ML estimates for known or invented materials (not simulated directly)

When Ti2TaCdB4 (P3m1) is calculated with ML-r²SCAN, the formation energy per atom is -0.80 eV/atom.

When trigonal Hf$_{2}$Zr$_{3}$Rh$_{8}$Sb$_{3}$ (P-31m) is calculated with ML-r²SCAN, the rigidity modulus is 44.0 GPa.

When BiOCl monolayer on a TiSe$_{2}$ electrode is calculated with ML-r²SCAN+rVV10 with HSE06 band edges (remark: this method failed a lab check), the n-type SBH is 0.79 eV.

We ran ML-r²SCAN+rVV10 with HSE06 band edges on CuAu(101)/ZnAl$_{2}$O$_{4}$(001) and found that its n-type SBH is 2.82 eV.

We ran ML-r²SCAN+rVV10 on a film of tetragonal AlInP$_{2}$(100) [zincblende (110)] on tetragonal HfO$_{2}$(001) (remark: this method failed a lab check) and found that its interfacial work of separation is 1.11 J/m2.

When tetragonal Hg$_{2}$Mg$_{2}$ZnTe$_{5}$ (I-4m2) is calculated with ML-r²SCAN, the rigidity modulus is 15.4 GPa.

We ran ML-r²SCAN on Mg$_{3}$La/Ge(111) and found that its interface energy is -0.80 J/m2.

We ran ML-r²SCAN+rVV10 with HSE06 band edges on an orthorhombic RuB$_{2}$(001)/rhombohedral CuAlO$_{2}$(01-12) Schottky contact (remark: this method failed a lab check) and found that its n-type SBH is 1.48 eV.

We ran ML-r²SCAN+rVV10 on P213 CoSi(111) on R-3m CuInO2(01-12) (remark: this method failed a lab check) and found that its interfacial work of separation is 2.04 J/m2.

We ran ML-r²SCAN on an In$_{3}$Cu electrode on ZrO$_{2}$ (remark: a learned potential made the glass; this method failed a lab check) and found that its effective work function (EWF) is 4.03 eV.

We ran ML-r²SCAN on amorphous BSiYO$_{x}$ (B:Si:Y = 44:29:27) (remark: a learned potential made the glass) and found that its low-frequency dielectric constant is 7.6.

We ran ML-HSE on the (311) surface of CaHf(AsO4)2 (C2/c) (from the bulk band edges) and found that its ionization potential is 9.02 eV.

When Ga2SiO3 (P-31m) is calculated with ML-r²SCAN, the Drude plasma energy ħΩ_p is 3.40 eV.

We ran ML-r²SCAN, quasi-harmonic to first order on Sr11Zn3Cu5Ni4Ru9 (Cmc21) and found that its mean linear thermal expansion coefficient at 300 K from r2SCAN is 12.1 ppm/K.

When amorphous TiTaAlO$_{x}$ (Ti:Ta:Al = 43:30:27) is calculated with ML-r²SCAN (remark: a learned potential made the glass), the ΔE$_{f}$ is -2.92 eV/atom.

We ran ML-r²SCAN on rhombohedral CaIrF$_{6}$(0001) (R-3) (from the bulk band edges) and found that its ionization potential is 7.39 eV.

When KTaO3/LaAl0.5Y0.5O3 on BaZr0.25Ti0.75O3(001) is calculated with an ML model of a dielectric-dependent hybrid + SOC (remark: this method failed a lab check), the conduction band offset of LaAl$_{0.5}$Y$_{0.5}$O$_{3}$ with respect to KTaO$_{3}$ is 2.95 eV.

We ran ML-r²SCAN+rVV10 with HSE06 band edges on P6/mmm MgB2(10-10) on P-4m2 InGaSb2(100) [zincblende (110)] (remark: this method failed a lab check) and found that its n-type SBH is -0.03 eV.

When orthorhombic K$_{2}$CaNiF$_{6}$ (Pna2$_{1}$) is calculated with ML-r²SCAN+rVV10, the bulk modulus B$_{0}$ is 59 GPa.

We ran ML-r²SCAN with HSE06 band edges on Sr-site In in rhombohedral SrNiF$_{6}$ (R-3m) (remark: further charges may be stable) and found that its acceptor ionization energy (0/−) is 3.09 eV.

We ran ML-r²SCAN on a neutral N vacancy in orthorhombic FeSiN$_{2}$ (Pna2$_{1}$) (nitrogen-rich environment) and found that its energy of formation is 3.83 eV.

When cubic SrSc$_{2}$O$_{4}$ (Fd-3m) is calculated with ML-r²SCAN, the bulk modulus B$_{0}$ is 138 GPa.

We ran ML-r²SCAN on trigonal Hf$_{3}$NbZn$_{8}$ (P3m1) and found that its Drude plasma energy ħΩ_p is 2.77 eV.

When the Ba$_{0.5}$Sr$_{0.5}$Sn$_{0.5}$Ti$_{0.5}$O$_{3}$/KSbO$_{3}$ interface, strained to LaScO$_{3}$ (001) is calculated with an ML model of a dielectric-dependent hybrid + SOC (remark: this method failed a lab check), the valence band offset of Ba$_{0.5}$Sr$_{0.5}$Sn$_{0.5}$Ti$_{0.5}$O$_{3}$ with respect to KSbO$_{3}$ is 0.04 eV.